crystal  symmetry  theory  volume [Å³/atom]
Ca2Ni7  No. 166  ML-r2SCAN meta-GGA  13.9